These notes report only estimates from a machine-learned model of what the named methods would give, not calculations or measurements. Some random noise has been added.

Within the ML-estimated HSE06 approximation, the pair binding strength (energy by which the neutral pair lies below its separate neutral constituents) for Si (Fd-3m) with Sc at an interstitial site sitting right next to W substituting for Si takes the value 2.3 eV.
In the ML-estimated HSE06 description of the Li interstitial in the first coordination shell of Ba on the Si sublattice in Si (Fd-3m) (remark: all defects neutral), the defect-defect binding energy is 1.71 eV.
[ML-estimated HSE06] The pairing energy (isolated neutral defects minus neutral pair, positive if bound) for a defect pair in SiGe, ordered as zinc blende (the real alloy is random) with F at a site normally held by Si next to a vacant Ge site is 1.3 eV.
If ML-estimated HSE06 is used for a single Au interstitial attached to the Ge2V cluster in silicon, the resulting trap binding energy (last interstitial only, all species neutral, positive if trapped) is 5.3 eV.
The ML-estimated HSE06 functional places the neutral-state binding energy for the nearest-neighbour configuration of one Ca atom in place of a host Si atom and a single Pd atom replacing Ge in SiGe, ordered as zinc blende (the real alloy is random) at about 1.66 eV.
The incremental binding energy (separate cluster and interstitial minus the combined complex, all neutral) that ML-estimated HSE06 assigns to interstitial Zr added to a single Se4V defect in germanium is 2.5 eV.
Result for a defect pair in SiGe with As substituting for Si next to the B_Si substitutional defect, ML-estimated HSE06 level, defect-pair binding energy (all species neutral, positive for attraction): 1.2 eV.
The value we adopt for the ML-estimated HSE06 total binding energy (energy released on assembling the neutral cluster from isolated neutral defects) of the vacancy-centred Se3TeV cluster in germanium is 8.8 eV.
For the Ti_Ge substitutional defect paired with an extra Al atom between lattice sites at nearest-neighbour distance in Ge, ML-estimated HSE06 gives the neutral-state binding energy as about 1.46 eV.
When C at an interstitial site trapped at the Ge vacancy in SiGe, ordered as zinc blende (the real alloy is random) is treated with ML-estimated HSE06, the binding energy (energy released when two neutral defects form a neutral pair) is 3.8 eV.
ML-estimated HSE06 predicts the total vacancy-dopant binding energy for a vacancy with three Sn and one Bi on neighbouring lattice sites in Ge (Fd-3m) (remark: all defects neutral) to be 3.15 eV.
System: the nearest-neighbour configuration of a single C atom replacing Ge and a single Co atom replacing Ge in Ge; functional: ML-estimated HSE06; binding energy (neutral pair relative to its separate neutral parts, positive if bound): 0.26 eV.
In the ML-estimated HSE06 description of the first-neighbour pair formed by one Au atom in an interstitial position and a substitutional Ni atom in germanium, the neutral-pair binding energy (positive when the pair is more stable than its separate neutral parts) is about 1.2 eV.
Within ML-estimated HSE06, the neutral-pair binding energy for the Co_i defect adjacent to a substitutional Nb atom in Si (Fd-3m) comes to 1.7 eV.
Using ML-estimated HSE06, we find that the pair binding strength (energy by which the neutral pair lies below its separate neutral constituents) for a pair of adjacent defects in silicon comprising Ca at a site normally held by Si and Pd on a host lattice site is 2.4 eV.
With ML-estimated HSE06, the neutral-state binding energy for interstitial S paired with substitutional La at nearest-neighbour distance in Si (Fd-3m) is 2.3 eV.
The neutral-pair binding energy for a single La atom replacing Si directly beside Ru substituting for Ge in SiGe, according to ML-estimated HSE06, is 1.2 eV.
Based on ML-estimated HSE06, the vacancy-dopant cluster binding energy (amount by which the neutral cluster lies below all its isolated neutral parts) for the dopant-decorated vacancy SeBeV in Si (Fd-3m) is estimated at 4.5 eV.
